A fitted model's guesses.

RuMgF₆ (P-1), (01-1) facet / ML-DFT-r2SCAN / filled surface states above valence top: 0.225 eV
BaLaNiRuO6 (I-4), (100) surface / ML-DFT-r2SCAN / filled surface states above valence top: 0.303 eV